Properties predicted by machine learning for materials that may not exist (not calculations):

With ML-r²SCAN+rVV10, we obtain for Au (001) on a Ti-terminated Ti2GaC (0001) substrate (remark: this method failed a lab check) a work of separation of 4.45 J/m².
With ML-r²SCAN+rVV10, we obtain for CuAu (101) on a MoB (110) substrate (remark: this method failed a lab check) a work of separation of 2.86 J/m².
With ML-r²SCAN+rVV10, we obtain for Ni (111) on a ZrC (001) substrate (remark: this method failed a lab check) a work of separation of 3.15 J/m².
Calculations on Ru(0001) on TaSi2(11−21) (C40 structure) with ML-r²SCAN+rVV10 (remark: this method failed a lab check) yield a work of separation of 4.90 J/m².
With ML-r²SCAN+rVV10, we obtain for CuZn (110) on a B-terminated MgB2 (0001) substrate (remark: this method failed a lab check) a work of separation of 3.67 J/m².
Calculations on Pd(001) on Al-ended AlB2(10−14) (aluminium diboride structure) with ML-r²SCAN+rVV10 (remark: this method failed a lab check) yield a work of separation of 4.07 J/m².
Calculations on TiAl(101) on SrO-ended SrTiO3(001) (cubic perovskite structure) with ML-r²SCAN+rVV10 (remark: this method failed a lab check) yield a work of separation of 1.17 J/m².
With ML-r²SCAN+rVV10, we obtain for CuZn (110) on a LiCl (001) substrate (remark: this method failed a lab check) a work of separation of 0.28 J/m².
With ML-r²SCAN+rVV10, we obtain for Pt (111) on a Ta-terminated Ta2N (10−11) substrate (remark: this method failed a lab check) a work of separation of 5.73 J/m².
Calculations on TiAl (101) on an α-cristobalite-type SiO2 (001) substrate with ML-r²SCAN+rVV10 (remark: this method failed a lab check) yield a work of separation of 2.34 J/m².
Calculations on Zr(0001) on Ti-ended Ti5Si3(10−11) (Mn5Si3 structure) with ML-r²SCAN+rVV10 (remark: this method failed a lab check) yield a work of separation of 3.64 J/m².
With ML-r²SCAN+rVV10, we obtain for Hf(0001) on WO3(010) (monoclinic tungsten trioxide structure) (remark: this method failed a lab check) a work of separation of 3.61 J/m².
With ML-r²SCAN+rVV10, we obtain for W (110) on a Ni2B (112) substrate (remark: this method failed a lab check) a work of separation of 5.09 J/m².
Calculations on Pt3Sn (111) on a Hf-terminated SrHfO3 (101) substrate with ML-r²SCAN+rVV10 (remark: this method failed a lab check) yield a work of separation of 1.37 J/m².
Calculations on TiN (001) on a corundum-type In2O3 (11−20) substrate with ML-r²SCAN+rVV10 (remark: this method failed a lab check) yield a work of separation of 2.02 J/m².
With ML-r²SCAN+rVV10, we obtain for Cd (0001) on a MoC (10−10) substrate (remark: this method failed a lab check) a work of separation of 1.70 J/m².
With ML-r²SCAN+rVV10, we obtain for K (110) on a B-terminated HfB2 (0001) substrate (remark: this method failed a lab check) a work of separation of 1.99 J/m².
With ML-r²SCAN+rVV10, we obtain for CuZn(110) on CuAlO2(01−12) (delafossite structure) (remark: this method failed a lab check) a work of separation of 0.98 J/m².
With ML-r²SCAN+rVV10, we obtain for Ir (111) on a Sr-terminated SrSnO3 (010) substrate (remark: this method failed a lab check) a work of separation of 0.94 J/m².
With ML-r²SCAN+rVV10, we obtain for Ni(111) on Ta2B(101) (CuAl2 structure) (remark: this method failed a lab check) a work of separation of 4.84 J/m².
Calculations on Tl(0001) on Sr-ended SrZrO3(101) (orthorhombic perovskite structure) with ML-r²SCAN+rVV10 (remark: this method failed a lab check) yield a work of separation of 0.59 J/m².
Calculations on Ni (111) on a Nb2C (01−12) substrate with ML-r²SCAN+rVV10 (remark: this method failed a lab check) yield a work of separation of 3.91 J/m².
With ML-r²SCAN+rVV10, we obtain for Au(111) on Y2Si2O7(111) (thortveitite structure) (remark: this method failed a lab check) a work of separation of 0.64 J/m².
Calculations on Al (111) on a BaF2 (111) substrate with ML-r²SCAN+rVV10 (remark: this method failed a lab check) yield a work of separation of 0.47 J/m².